Estimated by a model fitted to DFT

Fe<sub>3</sub>Al<sub>2</sub>Si<sub>4</sub> (010) (Cmcm) covered by LaPb<sub>3</sub> (110) (Pm-3m) was studied in ML-predicted r2SCAN+rVV10, where its work of separation (WoS) equals 2.22 J/m2. Within ML-predicted r2SCAN+rVV10, PbSe (100) (Fm-3m) covered by BN (0001) (P6<sub>3</sub>/mmc) is found to have a work of separation (WoS) of 0.33 J/m2. Within ML-predicted r2SCAN+rVV10, Ag (100) (Fm-3m) covered by TaNi<sub>2</sub> (112) (I4/mmm) is found to have a work of separation (WoS) of 2.59 J/m2. Within ML-predicted r2SCAN+rVV10, Na (110) (Im-3m) covered by Ti<sub>2</sub>AlN (0001) (P6<sub>3</sub>/mmc) is found to have a work of separation (WoS) of 1.63 J/m2. Within ML-predicted r2SCAN+rVV10, GaSb (100) (F-43m) covered by Ni<sub>3</sub>P (110) (I-4) (remark: this method failed a lab check: work of separation) is found to have a work of separation (WoS) of 1.53 J/m2. Pm-3m LaPd3(110) on Pm-3m NdB6(111) was studied in ML-predicted r2SCAN+rVV10, where its work of separation (WoS) equals 2.44 J/m2. P<sub>2</sub>O<sub>5</sub> (100) (Pnma) covered by Co<sub>2</sub>MnGa (110) (Fm-3m) was studied in ML-predicted r2SCAN+rVV10 (remark: this method failed a lab check: work of separation), where its work of separation (WoS) equals 0.55 J/m2. Within ML-predicted r2SCAN+rVV10, Pt<sub>6</sub>Si<sub>5</sub> (001) (P2<sub>1</sub>/m) covered by ScSb (100) (Fm-3m) is found to have a work of separation (WoS) of 2.06 J/m2. CuAu (101) deposited on MgB-terminated MgB<sub>2</sub> (10−14) was studied in ML-predicted r2SCAN+rVV10 (remark: this method has passed no lab check, and failed one on pairs that react), where its interfacial cleavage energy equals 2.43 J/m2. Pm-3m ScAl3(110) on Pm-3m YbPd(110) was studied in ML-predicted r2SCAN+rVV10, where its work of separation (WoS) equals 2.41 J/m2. Pnma PtSi(101) on Fm-3m Co2MnSi(110) was studied in ML-predicted r2SCAN+rVV10, where its work of separation (WoS) equals 3.34 J/m2. Ta<sub>2</sub>Ni (110) (I4/mcm) covered by Sr (10-11) (P6<sub>3</sub>/mmc) was studied in ML-predicted r2SCAN+rVV10, where its work of separation (WoS) equals 2.29 J/m2.